A fitted model's guesses for real and hypothetical materials.

ML-DFT (r2SCAN) predicts that Sr2NiRhPt6 (R-3m) has a lowest plasmon excitation energy of 12.5 eV.
ML-DFT (r2SCAN) gives the (001) surface of Sr2Ca3Cu2 (C2/m) a direction-averaged surface stress (tensile positive) of 0.23 N/m.